A fitted model's guesses for materials that may not exist (not simulated directly).

| compound | space group | case | method | remark | result |
|---|---|---|---|---|---|
| β-AlGaO₃–β-Ga₂O₃ heterointerface, strained to β-Al₀.₇₅Ga₁.₂₅O₃ (010) | - | - | an ML model of a dielectric-dependent hybrid + SOC | this method failed a lab check | conduction band offset Ec(β-Ga₂O₃) − Ec(β-AlGaO₃) -1.14 eV |
| monoclinic Ga1 Ir1 S2 Sn1 | Cm | S vacancy (V_S) | ML-DD-RSH-CAM | further charges may be stable | (+1/0) CTL above the VBM 0.36 eV |
| triclinic Se4 Si1 Te8 Zn11 | P1 | - | ML-r2SCAN+rVV10 | - | direction-averaged phonon thermal conductivity of the isotopically pure crystal at 300 K from the Boltzmann transport equation with r2SCAN 6.4 W/(m·K) |
| cubic molybdenum (Mo) | Im3̄m | dilute limit of Ru doping | ML-r²SCAN | - | ΔH_sol (elemental solute reference) 0.60 eV |